# Learned estimates of DFT results

hexagonal Ta3AlC2(0001)/cubic MgRh2O4(111) stack by ML-r2SCAN+rVV10 (remark: this method failed a lab check) → interfacial work of separation 4.20 J/m^2
Cu3Au-type NbIr3(111)/hexagonal PtSn(10-11) stack, coincidence cell 4 by ML-r2SCAN+rVV10 (remark: this method failed a lab check) → interfacial work of separation 3.55 J/m^2
face-centered cubic Pt(100)/cubic AlSb(110) stack by ML-r2SCAN+rVV10 (remark: this method failed a lab check) → interfacial work of separation 3.51 J/m^2
P4/mmm MnIr(110) on Cmc21 BaMgF4(010) by ML-r2SCAN+rVV10 (remark: this method failed a lab check) → interfacial work of separation 0.67 J/m^2
rhombohedral MoS2(0001)/rhombohedral B6P(10-11) stack, coincidence cell 2 by ML-r2SCAN+rVV10 (remark: this method failed a lab check) → interfacial work of separation 0.66 J/m^2
cubic SrPd2(100)/trigonal Pr2O3(0001) stack by ML-r2SCAN+rVV10 (remark: this method failed a lab check) → interfacial work of separation 1.11 J/m^2
Pm-3m NbIr3(100) on Pnma LaInO3(100) by ML-r2SCAN+rVV10 (remark: this method failed a lab check) → interfacial work of separation 2.90 J/m^2
Pm-3m SrTiO3(100) on P-3m1 Ge2Sb2Te5(0001) by ML-r2SCAN+rVV10 (remark: this method failed a lab check) → interfacial work of separation 0.41 J/m^2
L12 Ni3Si(100)/orthorhombic Ag3Sn(001) stack by ML-r2SCAN+rVV10 (remark: this method failed a lab check) → interfacial work of separation 3.16 J/m^2
rhombohedral RbPrSe2(10-14)/fcc Cu(110) stack, coincidence cell 4 by ML-r2SCAN+rVV10 (remark: this method failed a lab check) → interfacial work of separation 1.20 J/m^2
ε-Ni3N(11-21)/tetragonal Ba2ZnN2(001) stack by ML-r2SCAN+rVV10 (remark: this method failed a lab check) → interfacial work of separation 1.40 J/m^2
tetragonal Zr2Ni(110)/cubic NaCl(100) stack by ML-r2SCAN+rVV10 (remark: this method failed a lab check) → interfacial work of separation 0.65 J/m^2
P63/mmc WSe2(0001) on P42/mnm SnO2(100) by ML-r2SCAN+rVV10 (remark: this method failed a lab check) → interfacial work of separation 0.34 J/m^2
rhombohedral BaTiF6(10-10)/rhombohedral RbTbS2(0001) stack by ML-r2SCAN+rVV10 (remark: this method failed a lab check) → interfacial work of separation 0.32 J/m^2
hexagonal TaS2(0001)/double perovskite Ca3WO6(10-1) stack by ML-r2SCAN+rVV10 (remark: this method failed a lab check) → interfacial work of separation 0.59 J/m^2
hexagonal Co(0001)/hexagonal TaB2(10-11) stack by ML-r2SCAN+rVV10 (remark: this method failed a lab check) → interfacial work of separation 3.82 J/m^2
P63mc AlN(10-10) on Imma Zn2SnO4(001) [spinel (100)] by ML-r2SCAN+rVV10 (remark: this method failed a lab check) → interfacial work of separation 2.72 J/m^2
orthorhombic PtSi(100)/A15 Nb3Au(111) stack by ML-r2SCAN+rVV10 (remark: this method failed a lab check) → interfacial work of separation 4.41 J/m^2
I41/amd YSi2(001) on I-42m Zr3GeO8(101) by ML-r2SCAN+rVV10 (remark: this method failed a lab check) → interfacial work of separation 1.44 J/m^2
CrB-type TaB(010)/orthorhombic ScAlN2(100) [wurtzite (11-20)] stack by ML-r2SCAN+rVV10 (remark: this method failed a lab check) → interfacial work of separation 3.28 J/m^2
emplectite BiCuS2(001)/hexagonal WSe2(0001) stack by ML-r2SCAN+rVV10 (remark: this method failed a lab check) → interfacial work of separation 0.29 J/m^2
Pnma LaLuO3(100) on Fm-3m ThO2(110) by ML-r2SCAN+rVV10 (remark: this method failed a lab check) → interfacial work of separation 1.75 J/m^2
orthorhombic Nb5B6(010)/tetragonal TaP(001) stack, coincidence cell 4 by ML-r2SCAN+rVV10 (remark: this method failed a lab check) → interfacial work of separation 5.32 J/m^2
Pnma Na2S5(110) on Fm-3m KBr(100), fit 2 by ML-r2SCAN+rVV10 (remark: this method failed a lab check) → interfacial work of separation 0.18 J/m^2